Surrogate-model predictions

## KNbTe2 (space group P31m), (2-1-12) facet
ML-r²SCAN results
surface energy: 0.27 J/m²

## MoFe2 (space group P63/mmc), (10-11) facet
ML-r²SCAN results
surface energy: 2.81 J/m²